Estimates, from a fitted model

compound | ML-estimated Debye temperature [K]
ZnSc2S0.2Se3.8 | 269
PWO4 [Cmmm] | 391
Sr2ZrTe2Se2 | 206
ordered MgSi0.25Sn0.75 | 254
NdCuSbO | 256
PtGeS | 360
Mg6Cr6C | 421
NbFe2Sn [Fm-3m] | 367